Mg-Cu-Ir-Rh compound Mg3Cu3IrRh (P4mm) / ML-r2SCAN / estimated band gap: 0.0 eV
Au5O7 (gold oxide) (P-6) / ML-r2SCAN+U / estimated band gap: 0.0 eV